Within ML-r2SCAN+rVV10, CaIn2I8 [C2/m] is found to have a CBM effective mass of 0.6 m₀.
MoMgRbCl6 [P312] was studied in ML-r2SCAN+rVV10, where its CBM effective mass equals 9 m₀.
TaPa2AlN6 [P21/c] was studied in ML-r2SCAN, where its CBM effective mass equals 1.1 m₀.
Cs3Rh2H9 [P63/mmc] was studied in ML-r2SCAN, where its CBM effective mass equals 1.6 m₀.
In2Ga3AlAs6 [P21] was studied in ML-r2SCAN+rVV10, where its CBM effective mass equals 0.07 m₀.
WBe2MgN4 [I-42m] was studied in ML-r2SCAN, where its CBM effective mass equals 0.7 m₀.
Y4N2Te2Se [C2/m] was studied in ML-r2SCAN, where its CBM effective mass equals 0.8 m₀.
Mn(PF6)2 [P-1] was studied in ML-r2SCAN+U+rVV10, where its CBM effective mass equals 2.3 m₀.